Estimates, from a fitted model

ML-estimated electronic permittivity
Cd0.42Mn0.58Te | 7.7
W0.97Mo0.03O3 | 5.5
CaAl2B2O7 | 2.33
TbGaO3 | 3.93
Cs0.06Ca0.94F2 | 2.04
MnCO2 | 3.36
EuZn0.2Cd1.8Sb2 | 16.8
Cu2ZnSnS0.97Se3.03 | 8.5
TeSb0.1425As0.0075 | 28.6
GdCsTe4 | 9.4
NiLiF3 | 2.18
Ge2N3 | 4.99
Bi2Se2.7S0.3 | 20.5
P0.84Sb0.16 | 13.2
Al0.64In0.13Ga0.23As0.15N0.85 | 5.3
P-1 Sr2B10S17 | 5.3